Task: estimate the ML-r2SCAN+rVV10 result for a film of Ta₂C(01-11) on LiAlSi(100).
Answer: interface dipole Δ 0.46 eV

Q: What does ML-r2SCAN+rVV10 give for a film of MgSc₂S₄(100) on Ba₃V₂O₈(0001)?
A: The interface dipole Δ is 2.04 eV.

Q: What does ML-r2SCAN+rVV10 give for a film of AlAs(110) on BaPdS₂(010)?
A: The interface dipole Δ is 1.95 eV.

Q: What does ML-r2SCAN+rVV10 give for a film of Si₂N₂O(100) on PtO₂(010)?
A: The interface dipole Δ is 1.51 eV.

Q: What does ML-r2SCAN+rVV10 give for R-3c LaCuO3(10-14) on Pbam PbZrO3(100), fit 3?
A: The interface dipole Δ is 0.71 eV.

Q: What does ML-r2SCAN+rVV10 give for a film of YScO₃(001) on RbYS₂(0001)?
A: The interface dipole Δ is 0.93 eV.

Task: estimate the ML-r2SCAN+rVV10 result for a film of Re(10-10) on Sr₂NH(10-14) (R-3m).
Answer: interface dipole Δ 3.43 eV

Task: estimate the ML-r2SCAN+rVV10 result for a film of VB₂(10-11) on Ba₃Nb₂O₈(0001).
Answer: interface dipole Δ 2.17 eV

Task: estimate the ML-r2SCAN+rVV10 result for a film of Co₂FeAl(100) on ZnAs(100).
Answer: interface dipole Δ -0.65 eV

Task: estimate the ML-r2SCAN+rVV10 result for a film of YCrO₃(001) on Bi₂Al₄O₉(010).
Answer: interface dipole Δ 0.45 eV

Task: estimate the ML-r2SCAN+rVV10 result for a film of NbAs(103) on Nd₂O₃(0001).
Answer: interface dipole Δ 1.38 eV

Task: estimate the ML-r2SCAN+rVV10 result for a film of CaI₂(0001) on cubic CdSe(110).
Answer: interface dipole Δ -0.18 eV